Machine-learning estimates, not calculations

We ran surrogate HSE06 on Cl substituting for O paired with a vacancy left by a missing Sn atom at nearest-neighbour distance in litharge-type SnO and found that its binding energy associated with Cl_O(+1) + v_Sn(-2) → Cl_O–v_Sn(-1) is 1.33 eV. We ran ML-predicted HSE06 on a complex of carbon replacing a silicon atom and hydrogen on the germanium site in zinc-blende SiGe (an ordered alloy) and found that its energy gain upon C_Si(0) + H_Ge(-1) + e⁻ → C_Si–H_Ge(-2) is -0.17 eV. When the Ba_Ga-Li_Ga pair in β-Ga2O3 is calculated with estimated HSE06, the binding energy when E_F lies at mid-gap is 0.58 eV. When Ge occupying one Si site and a single Mg atom replacing Si side by side in silicon is calculated with surrogate HSE06, the pair binding energy (Ge_Si(0) + Mg_Si(0) → Ge_Si–Mg_Si(0)) is 0.31 eV. When the nearest-neighbour configuration of the Sc_Si substitutional defect and the Cl-on-C substitution in 4H-SiC is calculated with surrogate HSE06, the binding energy of the 0 complex is 1.4 eV. When the nearest-neighbour pair of C at a site normally held by O and a single Na atom replacing Be in wurtzite BeO [P63mc] is calculated with surrogate HSE06, the association energy for C_O(+4) + Na_Be(0) → C_O–Na_Be(+4) is 3.95 eV. We ran ML-HSE06 on W on Zn's site next to a vacancy of Zn in zinc-blende ZnTe and found that its binding energy of the 0 complex is 1.21 eV. We ran estimated HSE06 on the Mg_Zn-Na_Zn pair in zinc-blende ZnSe and found that its binding energy (Fermi level at mid-gap) is 0.02 eV.